Surrogate-model predictions

An Al–Co defect pair (Al_Zr–Coᵢ) in HfO₄Zr (Pc, monoclinic) (ordered alloy) was studied in surrogate DFT-HSE06, where its binding energy for Al_Zr[0] + Coᵢ[3+] → (Al_Zr–Coᵢ)[3+] (positive = bound) equals 1.57 eV. Within estimated DFT-HSE06, an I–vacancy defect pair (I_O–V_O) in ferroelectric orthorhombic HfO₂ is found to have a binding energy for I_O[+] + V_O[+] → (I_O–V_O)[2+] (positive = bound) of 0.86 eV.